A fitted model's guesses for real and hypothetical materials (not calculations).

crystal	space group	theory	static refractive index n(0)
Sr2TaN3	Cmc21	ML-r2SCAN shifted to the HSE06 gap	2.2